A fitted model's guesses for known or invented materials.

Calculations on Sr5Sb3O12F (P6_3/m) with ML-r2SCAN yield a vibrational free energy at 298 K of 21 meV atom⁻¹.

With ML-r2SCAN, we obtain for In4ZnSc3 (R3m) an imaginary dielectric function ε_2 (interband only) at 1 eV of 32.0.

Calculations on Al4Cu3NdO12 (Im-3) with ML-r2SCAN+U yield a tensile modulus of 367 GPa.

Calculations on Au4Ti2Pd3 (C2/m) with ML-r2SCAN yield a CIELAB lightness L* of 79.4.

Calculations on V6Ti4TaBa2O18 (I4mm) with ML-r2SCAN yield a bulk-to-shear modulus ratio of 1.88.

With ML-r2SCAN, we obtain for AlErS3 (Pnma) (T/K = 300) a lattice thermal diffusivity of 1.38 mm²/s.

With ML-DD-r2SCANH, we obtain for Si6As3NO6 (Cmcm) a bandgap difference (lowest direct − fundamental, DD-r2SCANH) of 0.054 eV.

Calculations on SnZr3S4F6 (Fm-3m) with ML-r2SCAN yield a predicted band gap volume deformation potential of 2.91 eV.

Calculations on Co12SnGe3Te12Se4 (Cm) (at 300 K) with ML-r2SCAN+rVV10 yield a median heat-carrier MFP of 52 nm.

With ML-r2SCAN+rVV10, we obtain for P42/mnm TaO2(100) on Pm-3m PrB6(111) a contact potential of 0.44 eV.

With ML-r2SCAN, we obtain for ordered Zr0.5Ti0.5Co (P-4m2) a reflectivity (450 nm) of 52.4 %.

Calculations on Au2Pt7Bi2La (Pmn2_1) with ML-r2SCAN yield a density ρ of 16.4 g/cm³.